Properties predicted by machine learning for known or invented materials (not simulated directly):

When amorphous Al11Ga12S77 is calculated with ML-hybrid DFT (HSE06) (remark: a learned potential made the glass), the predicted band gap excluding tail states is 2.50 eV.
When amorphous Ga11Ge36As10S43 (at.%) is calculated with ML-hybrid DFT (HSE06) (remark: a learned potential made the glass), the predicted band gap excluding tail states is 1.98 eV.
When amorphous Si0.76Mg0.19Ti0.05O1.14N0.44 is calculated with ML-hybrid DFT (HSE06) (remark: a learned potential made the glass), the predicted E_g (with band tails) is 3.53 eV.
When amorphous SiO2–SrO–MgO (34 mol% SiO2, 34 mol% SrO, 32 mol% MgO) is calculated with ML-hybrid DFT (HSE06) (remark: a learned potential made the glass), the predicted E_g (with band tails) is 5.09 eV.
We ran ML-DFT (r2SCAN) on amorphous Ga oxynitride with 23% N (remark: a learned potential made the glass) and found that its predicted E_g (with band tails) is 2.46 eV.
When amorphous Ta0.62Si0.27Mg0.11O1.15N0.7 is calculated with ML-DFT (r2SCAN) (remark: a learned potential made the glass), the predicted E_g (with band tails) is 2.47 eV.
We ran ML-hybrid DFT (HSE06) on amorphous GeO2–Sc2O3 (95.3 mol% GeO2, 4.7 mol% Sc2O3) (remark: a learned potential made the glass) and found that its predicted E_g (with band tails) is 4.77 eV.
We ran ML-hybrid DFT (HSE06) on amorphous As76Sb24 (at.%) (remark: a learned potential made the glass) and found that its predicted band gap excluding tail states is 1.43 eV.
When amorphous Si0.58Al0.42O1.17N0.41 is calculated with ML-hybrid DFT (HSE06) (remark: a learned potential made the glass), the predicted E_g (with band tails) is 4.63 eV.
When amorphous Si23As18Sb14Te45 (at.%) is calculated with ML-hybrid DFT (HSE06) (remark: a learned potential made the glass), the predicted band gap excluding tail states is 1.53 eV.
When amorphous As81Al19 oxide is calculated with ML-DFT (r2SCAN) (remark: a learned potential made the glass), the predicted E_g (with band tails) is 3.40 eV.
When amorphous Si0.43Mg0.42Ta0.15O1.14N0.34 is calculated with ML-hybrid DFT (HSE06) (remark: a learned potential made the glass), the predicted E_g (with band tails) is 4.14 eV.
We ran ML-hybrid DFT (HSE06) on amorphous Si73Sc19Ti8 oxynitride with 36% N (remark: a learned potential made the glass) and found that its predicted E_g (with band tails) is 3.45 eV.
We ran ML-DFT (r2SCAN) on amorphous Sb50Al41Y9 oxide (remark: a learned potential made the glass) and found that its predicted E_g (with band tails) is 2.95 eV.
We ran ML-r2SCAN+D3 on amorphous Ge21Si15Se47Te17 (remark: a learned potential made the glass) and found that its predicted band gap excluding tail states is 1.52 eV.
We ran ML-hybrid DFT (HSE06) on amorphous Ge6Si18Te76 (at.%) (remark: a learned potential made the glass) and found that its predicted band gap excluding tail states is 1.49 eV.